Approximate values from a learned model for possibly hypothetical materials (not first-principles results)

1. Pt (111)/hexagonal Co (10-11) junction, lattice match 4: ML-r²SCAN+rVV10 work function difference (Pt minus Co) 0.96 eV